Surrogate-model predictions

estimated HSE06 gives a complex of substitutional Sc on the Si sublattice and an extra, interstitial H atom in 4H-SiC (remark: shallow levels aren't counted) an energy of the 0/-2 transition above the valence band top of 2.62 eV.